According to ML-r2SCAN+rVV10 with HSE06 band edges, C-type dysprosium oxide (110) grown on rhombohedral molybdenum disulfide (0001) (remark: 4f levels left out) has a valence band offset E_v(film) − E_v(substrate) of -0.56 eV.

According to ML-r2SCAN+rVV10 with HSE06 band edges, trigonal gallium phosphate (101̄0) grown on cuprite cuprous oxide (111) has a valence band offset E_v(film) − E_v(substrate) of -4.60 eV.

According to ML-r2SCAN+rVV10 with HSE06 band edges, Fm-3m NaI(100) on C2/c BiVO4(010) has a valence band offset E_v(film) − E_v(substrate) of 1.24 eV.

According to ML-r2SCAN+rVV10 with HSE06 band edges, hafnium oxide (001) (Pbca) grown on rhombohedral sodium azide (011̄2) has a valence band offset E_v(film) − E_v(substrate) of -0.86 eV.